Formula, Symmetry, Theory, Perceptual lightness L*
hexagonal Ti2GaB, P6_3/mmc, ML-DFT-r2SCAN, 74.0
rhombohedral LaRh6Ga4, R32, ML-DFT-r2SCAN, 79.8
tetragonal FeNi3Al2, P4/mmm, ML-DFT-r2SCAN, 76.2
Au8Ge7P9, Pc, ML-DFT-r2SCAN, 75.5
tetragonal Y2Fe5InSi2, P4/mbm, ML-DFT-r2SCAN, 76.3
orthorhombic K2Sc6Ge7IrBr7, Imm2, ML-r2SCAN+rVV10, 66.9
tetragonal VNi9In2, P4/mmm, ML-DFT-r2SCAN, 85.7
orthorhombic Y6Mg5As, Cmmm, ML-DFT-r2SCAN, 78.1
orthorhombic Pd3InGe2, Ibam, ML-DFT-r2SCAN, 80.4
monoclinic Hf4AuTe5, C2/m, ML-r2SCAN+rVV10, 70.0
rhombohedral Y3CoGa3, R-3c, ML-DFT-r2SCAN, 75.9
tetragonal Sr10Sc10Si10Te3Se2, P-4m2, ML-DFT-r2SCAN, 68.6
BaLaMg2Zn2Cu4, C2/m, ML-DFT-r2SCAN, 83.7
orthorhombic YNi5As2, Immm, ML-DFT-r2SCAN, 75.8
tetragonal La4VIn8Ir4Rh3, P-4m2, ML-DFT-r2SCAN, 78.0
orthorhombic Mg6Bi2Se, Pmmn, ML-DFT-r2SCAN, 76.2